Rough figures, taken from calculations and perturbed at random

Calculations on Al on Zn's site next to a vacancy of Te in zinc-blende ZnTe with approximate HSE06 (remark: the host may rearrange around Al_Zn–v_Te(-1); Al_Zn–v_Te can rearrange into a lower defect; v_Te can rearrange into a lower defect) yield a binding energy of the pair in charge state -1 of 2.29 eV.
Calculations on one F atom in place of a host O atom next to the Si_Hf substitutional defect in Hf0.5Zr0.5O2 in hafnia's polar orthorhombic form, with Hf and Zr in alternate (001) planes with approximate HSE06 yield a binding energy with the Fermi level at mid-gap of 0.94 eV.